Approximate values from a learned model for known or invented materials (not first-principles results)

Compound & Functional & Remark & Ideal work of separation (W_sep) [J/m2] \\
\hline
1T-PdTe2 (0001)/cubic HfN (100) junction & ML-r²SCAN+rVV10 & this method failed a lab check & 1.68 \\
SiC (110) [F-43m]/rock-salt InTe (100) junction & ML-r²SCAN+rVV10 & this method failed a lab check & 1.45 \\
tetragonal Zr3Te (110)/spinel Ag2MoO4 (110) junction & ML-r²SCAN+rVV10 & this method failed a lab check & 4.37 \\
hexagonal SrPd5 (0001)/orthorhombic antiperovskite Ca3AsN (110) junction & ML-r²SCAN+rVV10 & this method failed a lab check & 2.09 \\
α-Ta (110)/orthorhombic InS (010) junction & ML-r²SCAN+rVV10 & this method failed a lab check & 3.32 \\
cubic ScPt (110)/cubic Cu3NbSe4 (100) junction & ML-r²SCAN+rVV10 & this method failed a lab check & 1.33 \\
Pnnm RuP2(010) on P63/mmc YCuO2(11-20) & ML-r²SCAN+rVV10 & this method failed a lab check & 1.10 \\
P63/mmc BN(0001) on P4/nmm ThOS(001) & ML-r²SCAN+rVV10 & this method failed a lab check & 0.31 \\
L21 Co2FeSi (111)/tetragonal CuBSe2 (101) junction & ML-r²SCAN+rVV10 & this method failed a lab check & 2.46 \\
hexagonal Ti2AlC (0001)/cubic Ir (111) junction & ML-r²SCAN+rVV10 & this method failed a lab check & 6.40 \\
Im-3m W(100) on Fd-3m MgSc2S4(100), fit 2 & ML-r²SCAN+rVV10 & this method failed a lab check & 2.32 \\
Pm-3m CsCl(110) on Pmc21 ScAlN2(010) [wurtzite (10-10)] & ML-r²SCAN+rVV10 & this method failed a lab check & 0.71 \\
P63/mmc Tl(0001) on Fm-3m Pd(111), fit 2 & ML-r²SCAN+rVV10 & this method failed a lab check & 2.57 \\
P61 In2Se3(10-10) on I-42d CuInS2(101), fit 2 & ML-r²SCAN+rVV10 & this method failed a lab check & 0.70 \\
P42/mnm MgSb2O6(001) on Pnma Ru2Si(100) & ML-r²SCAN+rVV10 & this method failed a lab check & 3.31 \\
Cc Cu2SnS3(010) on Fm-3m MgO(100), fit 2 & ML-r²SCAN+rVV10 & this method failed a lab check & 0.41 \\
half-Heusler LiZnP (110)/cubic PbS (100) junction & ML-r²SCAN+rVV10 & this method failed a lab check & 0.62 \\
D8m V5Si3 (100)/tetragonal ZrO2 (101) junction & ML-r²SCAN+rVV10 & this method failed a lab check & 2.21 \\
cubic NaF (100)/triclinic Nb2Se9 (001) junction & ML-r²SCAN+rVV10 & this method failed a lab check & 0.14 \\
cubic ZrRh3 (110)/trigonal MgBe2N2 (0001) junction, fit 2 & ML-r²SCAN+rVV10 & this method failed a lab check & 1.78 \\
Pm-3m ScPt(110) on P42/mnm TiO2(101) & ML-r²SCAN+rVV10 & this method failed a lab check & 2.08 \\
cubic YMg (111)/hexagonal PtSb (10-10) junction & ML-r²SCAN+rVV10 & this method failed a lab check & 3.13 \\
rhombohedral Sb2Te3 (0001)/trigonal Pr2O3 (0001) junction & ML-r²SCAN+rVV10 & this method failed a lab check & 0.34 \\
orthorhombic Sc2S3 (001)/orthorhombic BiInO3 (110) junction & ML-r²SCAN+rVV10 & this method failed a lab check & 1.19 \\